Surrogate-model predictions

ML-estimated HSE06 run on zinc-blende BAs, Te hopping between interstitial positions, charge state 0 finished: migration barrier = 1.74 eV
ML-r2SCAN run on corundum Al2O3, Co hopping between interstitial positions, charge state +2 finished: migration barrier = 3.18 eV
ML-estimated r2SCAN run on 4H-SiC, Mn hopping between interstitial positions, charge state -1 finished: migration barrier = 2.44 eV
ML-predicted HSE06 run on bixbyite Y2O3, B hopping between interstitial positions, charge state +1 finished: migration barrier = 1.63 eV
ML-predicted r2SCAN run on tetragonal ZrO2, N–vacancy pair moving on the O sublattice, charge state +1 finished: migration barrier = 1.16 eV